Estimated by a model fitted to DFT

| formula | symmetry | system | functional | remark | result |
|---|---|---|---|---|---|
| 4H-SiC | - | I_C–V_C pair carrying total charge +1 | ML-estimated HSE06 | - | long-range migration barrier 5.43 eV |
| HfZrO4 | Pc | Y replacing a Hf atom beside substitutional Sc on the Hf sublattice, an ordered alloy | ML-predicted HSE06 | shallow levels aren't counted | +1/0 thermodynamic level below the CBM 5.02 eV |
| α-quartz SiO2 | - | Hf_Si-S_O complex | ML-estimated HSE06 | - | fixed-charge binding energy (q = -2) 1.11 eV |
| α-Al2O3 | - | Br on O's site next to Ni on Al's site | surrogate HSE06 | shallow levels aren't counted | +1/0 level below the conduction band minimum 6.3 eV |
| hexagonal La2O3 | P-3m1 | Ge on La's site next to interstitial N | ML-HSE06 | shallow levels aren't counted | +2/0 thermodynamic level below the CBM 2.92 eV |
| bixbyite Y2O3 | - | Ba_Y-Hf_Y complex | estimated HSE06 | - | binding energy of the neutral pair 4.83 eV |
| HfSiO4 | I41/amd | +2 state of C(O) diffusing via V(O), zircon-type | ML-r2SCAN | - | diffusion barrier 2.47 eV |
| zinc-blende SiGe | - | B_Ge-Pd_Si pair, an ordered alloy | ML-HSE06 | - | binding energy for E_F pinned at the valence band's top 0.39 eV |
| Sc2O3 | Ia-3 | interstitial F atom in the -1 charge state, bixbyite | surrogate r2SCAN | - | migration barrier 1.78 eV |
| zinc-blende GaP | - | complex of substitutional Li on the Ga site and an interstitial F atom at nearest-neighbour separation | estimated HSE06 | - | binding energy evaluated at the conduction band's bottom -0.42 eV |
| bixbyite In2O3 | - | Ca substituting for In directly beside Ti substituting for In | estimated HSE06 | - | reaction energy gain for Ca_In(+1) + Ti_In(+1) → Ca_In–Ti_In(+2) 0.08 eV |
| bulk hexagonal BN | - | complex of As at a N site and substitutional C on the N sublattice | ML-HSE06 | - | charge-conserving binding energy for As_N(0) + C_N(-1) → As_N–C_N(-1) 0.14 eV |
| orthorhombic Si2N2O | - | interstitial copper beside tin at a silicon site | ML-HSE06 | - | fixed-charge binding energy for Sn_Si(0) + Cu_i(+2) → Sn_Si–Cu_i(+2) 0.19 eV |
| monoclinic HfO2 | - | substitutional tantalum on the hafnium sublattice paired with interstitial carbon | surrogate HSE06 | shallow levels aren't counted | +3/+1 level, VBM-referenced 2.72 eV |
| monoclinic ZrO2 | P21/c | extra Na atom between lattice sites with a single Ga atom replacing Zr as its nearest neighbour | surrogate HSE06 | - | equilibrium binding energy at the host's own trapped hole's level 0.39 eV |
| diamond cubic Si | - | Cr interstitial paired with a H_i interstitial | ML-HSE06 | - | reaction energy gain for Cr_i(+1) + H_i(0) → Cr_i–H_i(+1) 1.21 eV |
| rutile GeO2 | - | Ag occupying one Ge site and the Cl-on-O substitution on neighbouring sites | ML-predicted HSE06 | - | binding energy of the -2 complex 1.84 eV |
| ZnTe | - | interstitial Ru with charge +1, zinc-blende | ML-estimated r2SCAN | - | migration enthalpy 0.73 eV |
| InP | F-43m | -1 state of Nb on In moving with a neighbouring V_In, zinc-blende | ML-predicted r2SCAN | - | migration barrier 1.77 eV |
| wurtzite GaN | P63mc | Sr occupying one Ga site with Cl occupying one N site as its nearest neighbour | ML-HSE06 | - | pair binding energy for a Fermi level at mid-gap 1.25 eV |
| zinc-blende ZnS | - | nearest-neighbor pair of a Cu interstitial and a V_S vacancy | estimated HSE06 | shallow levels aren't counted | +3/+1 charge-state transition energy above the VBM 0.74 eV |
| rutile TiO2 | - | nearest-neighbour pair of Mg occupying one Ti site and interstitial C | ML-estimated HSE06 | - | binding energy in the neutral charge state 4.77 eV |
| InGaZnO4 | P2/m | substitutional Li on the In sublattice next to Sr substituting for In, an ordered alloy | estimated HSE06 | - | binding energy evaluated at mid-gap -0.32 eV |
| β-Ga2O3 | - | Al_Ga-W_Ga complex | ML-predicted HSE06 | shallow levels aren't counted | +3/+2 level relative to the VBM 1.79 eV |
| fluorite CaF2 | - | Mn_i defect adjacent to an extra Be atom between lattice sites | ML-estimated HSE06 | - | neutral binding energy 0.47 eV |
| alpha-Ge | - | Te_Ge-O_i pair | ML-predicted HSE06 | - | binding energy (positive if they attract) (Te_Ge(+2) + O_i(0) → Te_Ge–O_i(+2)) 0.11 eV |
| zinc-blende BAs | - | Ta_B-Ti_B complex | estimated HSE06 | - | complex binding energy, Ta_B(0) + Ti_B(0) → Ta_B–Ti_B(0) 0.37 eV |
| diamond | - | complex of silicon substituting for carbon and a C_i interstitial | ML-HSE06 | - | binding energy (positive if they attract) (between neutral defects) 1.21 eV |
| rutile SnO2 | - | nearest-neighbour pair of Te at a site normally held by O and Li at an interstitial site | estimated HSE06 | shallow levels aren't counted | +3/+1 level, VBM-referenced 0.92 eV |
| zinc-blende GaAs | F-43m | Si_As substitution beside a Fe_Ga substitution | ML-estimated HSE06 | shallow levels aren't counted | 0/-1 charge-state transition energy above the VBM 0.2 eV |